Rough figures, taken from calculations and perturbed at random

With approximate HSE06, we obtain for substitutional N on the O sublattice in o-HfO2 in Pca21 a transition level above valence band (+3/+2) of 1.07 eV.